BiF3 (Cmcm) was studied in ML-r2SCAN, where its band gap Eg neglecting spin-orbit coupling (r2SCAN) equals 5.46 eV.